Estimates for ideal, clean interfaces

Formula, Theory, Remark, W_sep [J/m^2]
Cmcm ZrSi(001) on Pmn21 Cu2CdSiS4(010), surrogate r2SCAN+rVV10, this method failed a lab check: work of separation, 1.31
YMg(100) [Pm-3m] on LaTaO4(100) [P2_1/c], surrogate r2SCAN+rVV10, this method failed a lab check: work of separation, 1.82
Y3GaO6(110) [Cmc2_1] on K2PtS2(001) [Immm], surrogate r2SCAN+rVV10, -, 0.91
ZrTe(11-20) [P-6m2] on TaSi2(10-10) [P6_422], surrogate r2SCAN+rVV10, -, 2.55
Fm-3m ThO2(111) on Fm-3m Na2S(111), surrogate r2SCAN+rVV10, -, 0.28
C(100) [Fd-3m] on ScTaO4(110) [P2/c], surrogate r2SCAN+rVV10, -, 1.31
NiSi(001) [Pnma] on Pd7Se4(100) [P2_12_12], surrogate r2SCAN+rVV10, -, 2.87
Pm-3m CsAu(100) on P63/mmc AgCoO2(10-10), surrogate r2SCAN+rVV10, -, 0.83
Pnma NiGe(001) on P4/mmm MnIr(110), surrogate r2SCAN+rVV10, -, 3.46
ScPt3(100) [Pm-3m] on PaAs(100) [Fm-3m], surrogate r2SCAN+rVV10, -, 3.86
Al(100) [Fm-3m] on K3As(0001) [P6_3/mmc], surrogate r2SCAN+rVV10, this method failed a lab check: work of separation, 0.52
InGaAs2(112) [P-4m2] [zincblende (110)] on Mg2GeO4(110) [Fd-3m], surrogate r2SCAN+rVV10, -, 1.63